ML estimates for real and hypothetical materials (not calculations)

[ML-r2SCAN+U] CsY₄CrMo₂C₂O₁₈(010) surface (space group Pc): E_vac − E_VBM = 5.23 eV
[ML-r2SCAN] SiO₂/HfO₂ (amorphous, oxide dipole layer with Sm/U = 50/50) (remark: a learned potential made the glass; this method failed a lab check; the HfO2 is largely crystalline): threshold voltage shift = -0.241 V
[ML-r2SCAN+rVV10] La₁₂Mn₂Cr₃Pd₈(001) surface (space group I4/mmm): work function Φ = 3.06 eV
[ML-r2SCAN+rVV10] AgTe₉Pd₇Pt(001) surface (space group P2₁/m): surface energy σ = 0.52 J/m^2
[ML-r2SCAN+rVV10] amorphous Si3S88Se9 (remark: a learned potential made the glass): Young's modulus E = 10.6 GPa
[ML-r2SCAN] Y₂Al₂C₃ (space group R-3m), V(Al)[0], under aluminum-rich conditions: defect formation energy = 3.93 eV
[ML-r2SCAN+rVV10] PtTiO3 (space group P21/m), (10-1) surface: E_vac − E_VBM = 5.53 eV
[ML-r2SCAN+rVV10] BaPBr (space group P2₁/m), V(Br)[0], under bromine-rich conditions: defect formation energy = 4.00 eV